| Compound | Space group | Functional | Remark | Result |
|---|---|---|---|---|
| Sr8Zn16In9Ga4N3 | P4/nmm, #129 | ML-r²SCAN | - | predicted bandgap 0.0 eV |
| Fd-3m Bi2Ir2O7(100) on F-43m LiAlSi(110) | - | ML-r²SCAN+rVV10 with HSE06 band edges | this method failed a lab check | electron injection barrier 0.3 eV |
| ScAl3N4(010) [wurtzite (11-20)]/AlNbO4(001) heterojunction | - | ML-r²SCAN+rVV10 with HSE06 band edges | - | valence band offset ΔEv (positive if lower in AlNbO4) 1.8 eV |
| Ag2CdSiSeS3 | Cm, #8 | ML-HSE | - | clamped-ion dielectric permittivity ε(∞) 5.7 |